Surrogate-model predictions

ML-r2SCAN+rVV10 predicts that distrontium germanide (001) (Pnma) with a nickel antimonide (10-10) (P63/mmc) overlayer (remark: this method failed a lab check: work of separation) has a work of separation of 1.5 J/m2.
ML-r2SCAN+rVV10 gives P-3m1 SrZn2P2(0001) on R-3m B(01-12) a work of separation of 2.1 J/m2.
ML-r2SCAN+rVV10 predicts that calcium magnesium nitride (0001) (P-3m1) with a Ti2AlC(0001) (P63/mmc) overlayer (remark: this method failed a lab check: work of separation) has a work of separation of 1.3 J/m2.
ML-r2SCAN+rVV10 gives RbTbSe2(0001) (R-3m) with a zirconium disilicide (021) (Cmcm) overlayer (remark: this method failed a lab check: work of separation) a work of separation of 0.4 J/m2.
ML-r2SCAN+rVV10 predicts that gallium selenide (0001) (P63/mmc) with a copper scandium oxide (10-10) (P63/mmc) overlayer has a work of separation of 0.3 J/m2.
ML-r2SCAN+rVV10 predicts that Ni(001) on YVO4(110) (zircon structure) (remark: this method failed a lab check: a work of adhesion's change between two substrates) has a work of separation of 1.4 J/m2.
ML-r2SCAN+rVV10 predicts that Fd-3m LaNi2(100) on Pna21 CdP2(100) (remark: this method failed a lab check: work of separation) has a work of separation of 2 J/m2.
ML-r2SCAN+rVV10 gives tungsten disulfide (0001) (P63/mmc) with an yttrium scandate (100) (Pnma) overlayer a work of separation of 0.4 J/m2.
ML-r2SCAN+rVV10 gives Fm-3m GdSb(100) on Fd-3m LiZn(100) a work of separation of 1.7 J/m2.
ML-r2SCAN+rVV10 predicts that ZrRh3(100) (Pm-3m) with a cobalt(111) (Fm-3m) overlayer has a work of separation of 4.3 J/m2.
ML-r2SCAN+rVV10 predicts that Y2BiO2(101) (I4/mmm) with an aluminum(110) (Fm-3m) overlayer has a work of separation of 1.2 J/m2.
ML-r2SCAN+rVV10 predicts that RbTbSe2(0001) (R-3m) with a hafnium(10-11) (P63/mmc) overlayer (remark: this method failed a lab check: work of separation) has a work of separation of 0.4 J/m2.
ML-r2SCAN+rVV10 gives iron platinum (101) (P4/mmm) with a niobium nitride (10-10) (P-6m2) overlayer a work of separation of 2 J/m2.
ML-r2SCAN+rVV10 gives Zr5Al3C(10-10) (P63/mcm) with a dimolybdenum boride (001) (I4/mcm) overlayer a work of separation of 4.3 J/m2.
ML-r2SCAN+rVV10 gives zinc fluoride (100) (P42/mnm) with a vanadium(110) (Im-3m) overlayer (remark: this method failed a lab check: work of separation) a work of separation of 2.7 J/m2.
ML-r2SCAN+rVV10 predicts that CaIn2P2(0001) (P63/mmc) with a germanium monosulfide (001) (Pnma) overlayer has a work of separation of 0.9 J/m2.